# Neural-network predictions for materials that may not exist (not calculations)

ScMg3Bi3 (#148), Co_{Sc} / ML-hybrid DFT (HSE06) (remark: further charges may be stable) / transition level above valence band (0/-1) 0.0 eV
ZrSiS/ML GaSe contact / ML-r²SCAN+rVV10 with HSE06 band edges (remark: this method failed a lab check) / electron barrier 1.5 eV